Rough figures, taken from calculations and perturbed at random

When diffusing B interstitials in Mo (bcc) is calculated with approximate r2SCAN, the diffusion barrier (in all three dimensions) is 1.39 eV.
We ran approximate r2SCAN on O-site S with an adjacent O vacancy in the 0 charge state in litharge-type SnO (remark: The lowest form's or the saddle's largest moves, in the smaller cell and then in HSE06, add up to over 0.8 Å, so HSE06's value is less sure) and found that its kinetic barrier to long-range diffusion (within the (0 0 1) plane) is 1.75 eV.